{"formula": "C20H20I2N8", "sg": "P-1, triclinic", "xc": "ML-r2SCAN+rVV10", "predicted band-gap energy [eV]": 2.59}
{"formula": "Si(100) contacted by HfAl3", "xc": "ML-r2SCAN with HSE06 band edges", "remark": "this method failed a lab check", "n-type barrier height [eV]": 0.28}
{"formula": "orthorhombic CaAg(010) deposited on cubic InSb(110)", "xc": "ML-r2SCAN+rVV10 with HSE06 band edges", "remark": "this method failed a lab check", "n-type barrier height [eV]": -0.17}
{"formula": "GeSnTi2O7", "sg": "C2, monoclinic", "case": "Ti on the Ge site", "xc": "ML-r2SCAN with HSE06 band edges", "remark": "further charges may be stable", "trap level E_t − E_v (+1/0) [eV]": 0.58}
{"formula": "kirschsteinite (FeCaSiO4)", "xc": "ML-r2SCAN+U", "E_f [eV per atom]": -2.84}
{"formula": "3C-SiC(110) contacted by RhO2", "xc": "ML-r2SCAN with HSE06 band edges", "remark": "this method failed a lab check", "n-type barrier height [eV]": 0.99}
{"formula": "Li3As3Mo4Si20", "sg": "Immm, orthorhombic", "xc": "ML-r2SCAN meta-GGA", "E_f [eV per atom]": -0.18}
{"formula": "Sm2La2GeO8", "sg": "R3, rhombohedral", "case": "at 300 K", "xc": "ML-r2SCAN meta-GGA", "isotopically pure κ_ph [W/m·K]": 1.68}